OCr3 in Pmmn | ML-r²SCAN | interband ε2 at 0.5 eV 25
orthorhombic ordered RhSn₀.₅Si₀.₅ in Pmmn | ML-r²SCAN | interband ε2 at 0.5 eV 24